Predictions of a model fitted to DFT for materials that may not exist (not simulated directly)

Calculations on La4TeMoO12 (P21) with ML-r²SCAN with spin–orbit coupling yield a valence spin splitting coefficient α of 0.096 eV Å. Calculations on MgH10C2Cl8O4 (C2/m) with ML-r²SCAN with spin–orbit coupling yield a valence spin splitting coefficient α of 0.000 eV Å. Calculations on Na2La5YSe5S5 (C2/c) with ML-r²SCAN with spin–orbit coupling yield a valence spin splitting coefficient α of 0.000 eV Å. With ML-r²SCAN with spin–orbit coupling, we obtain for CuLiTl2Te2 (Pbcm) a valence spin splitting coefficient α of 0.000 eV Å. With ML-r²SCAN with spin–orbit coupling, we obtain for Y2As4O9 (P-1) a valence spin splitting coefficient α of 0.000 eV Å. With ML-r²SCAN with spin–orbit coupling, we obtain for Ta2BaK2O7 (I4/mmm) a valence spin splitting coefficient α of 0.000 eV Å. Calculations on C10H4N4Mg4 (P21/c) with ML-r²SCAN with spin–orbit coupling yield a valence spin splitting coefficient α of 0.000 eV Å. Calculations on Ag2MoO4 (Fd-3m) with ML-r²SCAN with spin–orbit coupling yield a valence spin splitting coefficient α of 0.000 eV Å.